# Approximate values from a learned model for possibly hypothetical materials (not simulated directly)

MgGa2GeN4 (Pmn2_1) by ML-r²SCAN+rVV10 => CBM effective mass 0.225 mₑ